- BiSb₃ (space group P2₁/m): ML-r2SCAN crystal density 7.2 g/cm^3
- Pd₂RaS₃ (space group P2₁/m): ML-DD-r²SCANH with spin-orbit coupling Eg^dir − Eg (DD-r2SCANH) 0.20 eV